Estimates, from a fitted model

ML-estimated thermionic work function [electron-volts]:
InTe$_{0.8415}$O$_{0.1485}$ is 4.55
Ni$_{2}$NaMoF$_{6}$ is 5.00
scandium hexaboride (ScB$_{6}$) (Pm$\bar{3}$m, cubic) is 5.20
Fe$_{5}$Cl$_{7}$ is 4.32
Pr$_{2}$W is 2.93
Ho$_{5}$S$_{8}$ is 4.49
CuIr1.19Pt0.81Se4 (Fd-3m) is 5.00
SrZr$_{6}$ (R$\bar{3}$m, rhombohedral) is 3.08
Rb$_{2}$SeI$_{6}$ is 5.13
lutetium hexaboride (LuB$_{6}$) (Pm$\bar{3}$m, cubic) is 4.84
GeO is 5.52
SbBr is 4.93
NdSbS2 is 4.59
Ti$_{3.14}$Al$_{0.804}$Ge$_{0.0017}$Si$_{0.0543}$ is 4.18
Zn1.4Sn0.6N2 is 4.70
Mo$_{3}$C$_{2}$ is 4.27